Surrogate-model predictions

Formula, Functional, Work of separation [J/m²]
Pm-3m PrCd(100) on a Cmcm ScGe2(021) substrate, surrogate r2SCAN+rVV10, 2.55